* SrSnAs2Ir2Se5 in Pnma, (101) surface, from the bulk band edges: ML-HSE06 hybrid DFT VBM depth below vacuum 4.9 eV
* Mg₃AgIn₃Sn₂ in P-62m: ML-r2SCAN meta-GGA shear modulus G 12 GPa
* In₀.₈₇₅Ga₀.₁₂₅As₀.₃₇₅P₀.₆₂₅/Hg₀.₅₆₂₅Cd₀.₄₃₇₅S₀.₆₂₅Se₀.₃₇₅ on InP(001): ML-HSE06 + spin-orbit coupling (remark: this method failed a lab check) conduction band offset (Hg₀.₅₆₂₅Cd₀.₄₃₇₅S₀.₆₂₅Se₀.₃₇₅ relative to In₀.₈₇₅Ga₀.₁₂₅As₀.₃₇₅P₀.₆₂₅) -0.6 eV
* Mg₂Pt₃Al in Cmmm: ML-r2SCAN meta-GGA bulk modulus K 159 GPa
* CdAl4P4Se in Cm, (010) surface: ML-r2SCAN+rVV10 surface energy γ 0.9 J m⁻²
* SiGe with an Al₀.₅Sr₀.₅O₀.₇₆N₀.₃₃ overlayer: ML-r2SCAN with hybrid band edges (remark: a learned potential made the glass; this method failed a lab check) conduction band offset (barrier for electrons) 1.3 eV
* ErSb contact to AlGaAs₂(001): ML-r2SCAN meta-GGA γ_int 0.4 J m⁻²
* CaSn₂O₃ in Pnma: ML-r2SCAN meta-GGA (remark: without LO-TO splitting) top zone-centre optical mode 589 cm-1